Estimated by a model fitted to DFT

We ran surrogate r2SCAN+rVV10 on hexagonal GaN(10-10) deposited on trigonal Er<sub>2</sub>O<sub>2</sub>Se(0001) and found that its work per unit area to separate the interface into two free surfaces is 1.37 J m⁻².